Properties predicted by machine learning for materials that may not exist:

ML-hybrid DFT (HSE06) gives CaLaAgHgO<sub>4</sub> (P2/m) a predicted band gap of 3.58 eV.